Estimated by a model fitted to DFT

Within ML-predicted r²SCAN+rVV10, Sn (100) in contact with YOF (0001) (rhombohedral oxyfluoride structure) (remark: this method failed a lab check: a work of adhesion's change between two substrates) is found to have a W_sep of 0.32 J m-2. Within ML-predicted r²SCAN+rVV10, Co2Si (100) on ZnF2 (100) (remark: this method failed a lab check: work of separation) is found to have a W_sep of 1.19 J m-2. Within ML-predicted r²SCAN+rVV10, Pm-3m VIr3(110) on Fm-3m Ca(100) is found to have a W_sep of 3.01 J m-2. P-3m1 TiTe2(0001) on F-43m BP(111)B was studied in ML-predicted r²SCAN+rVV10 (remark: this method failed a lab check: work of separation), where its W_sep equals 0.38 J m-2.